AlGaSb (56.25% Al)–In₀.₅Al₀.₅As₀.₇₅Sb₀.₂₅ heterointerface, strained to GaAs (110) by ML-HSE06 + spin-orbit coupling (remark: this method failed a lab check) -> CBM of In₀.₅Al₀.₅As₀.₇₅Sb₀.₂₅ relative to Al₀.₅₆₂₅Ga₀.₄₃₇₅Sb 0.07 eV
zircon-type ytterbium(III) phosphate, Yb-site Si by ML-HSE06 hybrid DFT (remark: further charges may be stable) -> donor level (1+/0) above Ev 2.73 eV
Al₂SbAs(001) slab (P4̄m2), from the bulk band edges by ML-r2SCAN meta-GGA -> E_vac − E_VBM 5.41 eV
Na2CrPu3O12 (R-3m) by ML-r2SCAN meta-GGA -> electron band mass 3.9 m_0
SrK₂SiSe₄(010) slab (I222) by ML-r²SCAN+rVV10 -> E_vac − E_VBM 4.72 eV
Sn₂Te₃ (R3̄m) by ML-r²SCAN+rVV10 -> bulk modulus 32.2 GPa
NbRuGa(101̄0) slab (P6̄2m) by ML-DFT (PBEsol) -> E_surf 2.48 J m⁻²
DyPdRhSi₂ (I4̄m2) by ML-r2SCAN meta-GGA -> bulk modulus 156 GPa
Sr3AuZn3 (P4/mmm) by ML-r2SCAN meta-GGA -> predicted band gap Eg 0.00 eV
monolayer SnSe on Co(0001) by ML-r²SCAN+rVV10 with HSE06 band edges (remark: this method failed a lab check) -> Schottky barrier height for electrons 0.72 eV
Li₅BiTe (P6₃/mmc) by ML-r2SCAN meta-GGA -> predicted band gap Eg 1.29 eV
Pt3Sn(111) on VC(110) (rock salt structure) by ML-r²SCAN+rVV10 (remark: this method failed a lab check) -> work of separation (WoS) 3.61 J m⁻²